Surrogate-model predictions

carborundum (SiC) [P63mc, No. 186], vacancy-mediated Hf diffusion on the C sublattice, 4H, doubly negative
functional: estimated r2SCAN meta-GGA
migration barrier: 4.39 eV